Estimates, from a fitted model

Columns: ML-estimated volume modulus [GPa]; ML-estimated melting temperature T_m [K]; ML-estimated formation enthalpy [eV/atom]
LiMn1.02Fe0.98O4 | 124 1500 -2.0
SbF5 | 14.2 370 -2.3
Mn3.88Mg0.12SiTeCl2O7 (P21/m) | 72 1400 -2.0
Sr(HO)2 | 31.8 1000 -2.0
Si2P6Pb3O25 | 55 1100 -2.2
Ta0.85Nb0.15B | 295 3400 -0.8
Ta0.34Ag0.66C | 116 1600 0.30
CsP(GeO3)2 | 52 1200 -2.1